hexagonal Fe1 In1 S7 Y3 in P63, hexagonal
functional: ML-HSE06
ε_inf: 6.27

Li11Ti2P7 in P-3
functional: ML-HSE06
ε_inf: 8.5

rhombohedral Ge1 S1 in R3m, rhombohedral
functional: ML-HSE06
ε_inf: 17.3

HfZr3H8O4 in C2
functional: ML-r²SCAN
high-frequency dielectric constant ε∞ (r2SCAN): 7.65

rhombohedral Ba1 F6 Mg1 in R-3, rhombohedral
functional: ML-r²SCAN+U
ε_inf: 2.71

trigonal Sc4 Se3 Te3 in P3, trigonal
functional: ML-r²SCAN
high-frequency dielectric constant ε∞ (r2SCAN): 10.5

cubic In5 La3 O12 in P213, cubic
functional: ML-r²SCAN
ε_inf: 4.36

monoclinic Co1 F6 Sr2 in P21/c, monoclinic
functional: ML-r²SCAN+U and HSE06
ε_inf: 2.16